Approximate values: calculated results with some random noise added.

As for hydrogen at an interstitial site paired with nitrogen at the oxygen position (H<sub>i</sub>–N<sub>O</sub>) in theta-aluminium oxide, the pair binding energy for neutral defects (positive means attraction) with approximate HSE comes out at about 4.8 eV.
Checked the approximate HSE pair binding energy for neutral defects (positive means attraction) for a sulfur-site vacancy paired with aluminum at the zinc position (VS–AlZn) in zinc-blende ZnS (F-43m, #216) and got 0.3 eV.
Within approximate HSE, the pair binding energy for neutral defects (positive means attraction) for hydrogen at an interstitial site paired with chlorine at the sulfur position (H<sub>i</sub>–Cl<sub>S</sub>) in 2H-molybdenum(IV) sulfide comes to about 0.5 eV.
The approximate HSE prediction for the pair binding energy for neutral defects (positive means attraction) of calcium at the gallium position paired with aluminum at the gallium position (CaGa–AlGa) in gallium(III) nitride (GaN) is 0.02 eV.
Based on approximate HSE, the pair binding energy for neutral defects (positive means attraction) for a divacancy (V2) (VSi–VSi) in silicon (Si) is estimated at 2.66 eV.
At the approximate HSE level, the pair binding energy for neutral defects (positive means attraction) for carbon at the nitrogen position paired with arsenic at the nitrogen position (CN–AsN) in gallium(III) nitride (GaN) is 0.2 eV.
We consider an aluminum-site vacancy paired with boron at the aluminum position (VAl–BAl) in aluminum nitride (AlN) (remark: B_Al–v_Al can rearrange into a lower defect; v_Al can rearrange into a lower defect), for which the approximate HSE pair binding energy for neutral defects (positive means attraction) is 0.14 eV.
In this work, the pair binding energy for neutral defects (positive means attraction) for fluorine at an interstitial site paired with sulfur at the oxygen position (F<sub>i</sub>–S<sub>O</sub>) in quartz (silicon dioxide) (P3<sub>2</sub>21, #154) (remark: F_i can rearrange into a lower defect) at the approximate HSE level is 1.6 eV.
Method: approximate HSE; property: pair binding energy for neutral defects (positive means attraction); structure: an oxygen-site vacancy paired with germanium at the yttrium position (VO–GeY) in C-type yttrium(III) oxide; value: 2.04 eV.
The approximate HSE prediction for the pair binding energy for neutral defects (positive means attraction) of Mg on Si's site next to Sn on Si's site in alpha-quartz SiO2 (P3221) (remark: the host may rearrange around Mg_Si–Sn_Si(0); the host may rearrange around Mg_Si(0)) is 1.9 eV.
The table lists the approximate HSE pair binding energy for neutral defects (positive means attraction) for zirconium at the silicon position paired with carbon at the oxygen position (ZrSi–CO) in quartz (silicon dioxide) (P3<sub>2</sub>21, #154) as -0.97 eV.
We report the approximate HSE pair binding energy for neutral defects (positive means attraction) for zinc at the indium position paired with beryllium at the indium position (ZnIn–BeIn) in indium(III) phosphide (InP) (remark: the host may rearrange around Be_In–Zn_In(0)) as about 0.42 eV.
Next is lithium at an interstitial site paired with a tin substitutional (Li<sub>i</sub>–Sn<sub>Si</sub>) in silicon (Si), where approximate HSE puts the pair binding energy for neutral defects (positive means attraction) at about -0.2 eV.
Approximate HSE predicts the pair binding energy for neutral defects (positive means attraction) for oxygen at the nitrogen position paired with oxygen at the nitrogen position (ON–ON) in beta-silicon nitride (remark: the host may rearrange around O_N(0)) to be 1.3 eV.
Next is zinc at the gallium position paired with zinc at the gallium position (ZnGa–ZnGa) in CuAu-I ordered GaInAs<sub>2</sub> (P-4m2, #115, long-range-ordered alloy), where approximate HSE puts the pair binding energy for neutral defects (positive means attraction) at -0.55 eV.
